| crystal | space group | theory | result |
|---|---|---|---|
| Sc2PtGa5 intermetallic | Cmcm, no. 63 | ML-DFT-r2SCAN | ω_p 3.44 eV |
| lanthanum bismuth aluminum oxide La5Bi3Al8O24 | Cc, no. 9 | ML-DFT-r2SCAN | electronic contribution to the dielectric constant from r2SCAN 4.37 |